Estimates, from a fitted model

# ML-estimated band gap [eV]; ML-estimated dielectric constant ε_∞
In0.66Ga0.34P = 1.76 9.3
Pb0.02Si0.98 = 0.91 12.5
As1.7P0.3O3 = 4.30 3.48
TlAsPbSe4 = 1.15 10.0
CsEuSnS4 = 1.71 5.3
CdBrCl = 5.03 3.63
P1 FeSe0.98S0.02Cl7 = 2.29 4.10
Y0.796Sc0.0796Rh0.1194Eu0.005PO4 = 3.64 2.92
K2NaIBr2 = 5.92 2.63
Zn0.44S0.7Al0.56As0.3 = 2.32 6.1
CuAlBr3.95Cl0.05 = 4.34 3.18
Ag2Bi2SiSe6 = 0.98 12.8
Zn2BN2Br = 3.66 3.85
LaAgSe2 = 1.74 8.0
CsCa0.96Tm0.04Br3 = 6.48 2.85
CaZnSeO = 3.46 4.73
LiSn2N3 = 2.04 5.6
Hg6.75Cd0.75As4Cl6 = 1.87 6.6
Ti2Ga0.8In0.2O4 = 0.56 6.0
CsSrGa3Sn2Se10 = 2.08 5.8
LiSm3Nb6O20 = 3.97 4.77
NaCrW2O8 = 2.38 4.64
La4.5Gd0.5Cu6.33S7O4 = 2.18 7.1
Cs2ZrH0.3F5.7 = 8.18 2.13
NaHf0.08Ti0.92Se4 = 1.32 8.1
Fd-3m Ti2Ru2O7 = 0.43 9.2
Ba6Co3Sb2As4O22 = 2.70 3.29
K1.96Rb0.04BaP2S6 = 4.04 3.97
WS0.47Se1.53 = 1.76 12.1
Cr2GeO4 = 2.33 5.3
NbAg3O4 = 2.18 4.91
Tm(CuS)3 = 1.62 8.1